1. HfOs on GaN (000-1): ML-r²SCAN with HSE06 band edges (remark: this method failed a lab check) Schottky barrier to the conduction band 1.1 eV
2. amorphous SiTeBO<sub>x</sub>N<sub>y</sub> (Si:Te:B = 75:16:9, O:N = 39:61): ML-r²SCAN with HSE06's shift (remark: a learned potential made the glass; this method failed a lab check) estimated Tauc bandgap E<sub>g</sub> 3.6 eV
3. InAs/In0.6875Ga0.3125P on GaAs(001): ML-HSE06+SOC (remark: this method failed a lab check) conduction band offset E<sub>c</sub>(In<sub>0.6875</sub>Ga<sub>0.3125</sub>P) − E<sub>c</sub>(InAs) 0.6 eV
4. Cr3Hf on amorphous HfO2 with 4.5 O/nm² between them: ML-r²SCAN (remark: a learned potential made the glass) work of separation with slabs frozen at the interface geometry 3.5 J/m²
5. MgMnTe<sub>3</sub>O<sub>12</sub> (space group P2/c, no. 13): ML-r²SCAN+U estimated electronic band gap 1.9 eV
6. amorphous Co<sub>0.77</sub>W<sub>0.12</sub>Hf<sub>0.11</sub>: ML-r²SCAN (remark: a learned potential made the glass; the modulus is about 15% above a fully relaxed glass's) Young's modulus 162 GPa
7. RhSnS (space group P2<sub>1</sub>/c, no. 14), P<sub>S</sub> defect: ML-r²SCAN with HSE06 band edges (remark: further charges may be stable) E(−/0) - E<sub>VBM</sub> 0.0 eV
8. CuGaSe<sub>2</sub> (101) with an InN (10-10) overlayer: ML-r²SCAN+rVV10 with HSE06 band edges valence band offset E<sub>v</sub>(InN) − E<sub>v</sub>(CuGaSe<sub>2</sub>) -0.6 eV
9. Pb<sub>2</sub>GeTe<sub>3</sub>(0001) slab (space group P3m1, no. 156), from the bulk band edges: ML-HSE06 E<sub>vac</sub> − E<sub>VBM</sub> 4.9 eV
10. ReMnBe<sub>4</sub>(001) slab (space group Pmma, no. 51): ML-RPBE ΔE_C (RPBE) 1.6 eV
11. Ba<sub>2</sub>Mn<sub>39</sub>Si<sub>6</sub>AgC (space group P1, no. 1): ML-r²SCAN bare plasma frequency ω<sub>pl</sub> 0.9 eV
12. K4CaF6 (space group R-3c): ML-r²SCAN enthalpy of formation -3.3 eV/atom
13. Pt<sub>2</sub>Ge<sub>3</sub> (100)/Bi<sub>2</sub>Se<sub>3</sub> (0001) stack: ML-r²SCAN+rVV10 with HSE06 band edges (remark: this method failed a lab check) Schottky barrier to the conduction band -0.8 eV
14. CoO₆Sr₂Ta (space group Fm3̄m), strontium vacancy, at the chemical potential limit most favorable to the defect: ML-r²SCAN with HSE06 band edges (remark: further charges may be stable) defect formation energy E^f for a mid-gap Fermi level 2.1 eV
15. ZrGe<sub>7</sub>(0001) slab (space group R-3m, no. 166): ML-r²SCAN surface energy per unit area 0.9 J/m²
16. amorphous Zn<sub>0.35</sub>Al<sub>0.26</sub>Mg<sub>0.24</sub>Sn<sub>0.15</sub>O<sub>1.28</sub>: ML-r²SCAN+rVV10 (remark: a learned potential made the glass) Young's modulus 119 GPa